Estimated by a model fitted to DFT

Compound & Theory & Work of separation [J m-2] \\
\hline
Cm AlGa3N4(010) [wurtzite (11-20)] on R-3 ZnSnF6(01-12) & ML-estimated r²SCAN+rVV10 & 1.12 \\